Neural-network predictions for possibly hypothetical materials:

AgScCl4 in #65 was studied in ML-r2SCAN meta-GGA, where its static dielectric constant ε0 equals 8.8.